# ML estimates for known or invented materials (not first-principles results)

ML-r²SCAN run on Ni15ZnSi4 (P4/mmm) finished: shear elastic modulus = 111 GPa